Estimates for ideal, clean interfaces

At the surrogate r2SCAN+rVV10 level, ZrW2(100) grown on Y4C5(010) shows a W_sep of 3.7 J/m^2.

At the surrogate r2SCAN+rVV10 level, Li(111) grown on LaCuOSe(101) (remark: this method failed a lab check: work of separation) shows a W_sep of 1.1 J/m^2.